Rough figures, taken from calculations and perturbed at random

approximate HSE predicts that S on O's site next to Ta on Hf's site in monoclinic HfO2 (space group P21/c) (remark: S_O–Ta_Hf(+5) may not be converged; the host may rearrange around S_O–Ta_Hf(+5); a level of S_O–Ta_Hf may be missing) has a pairing energy ((S_O–Ta_Hf)⁵⁺ from S_O⁴⁺ + Ta_Hf¹⁺, energy released on pairing) of -0.21 eV.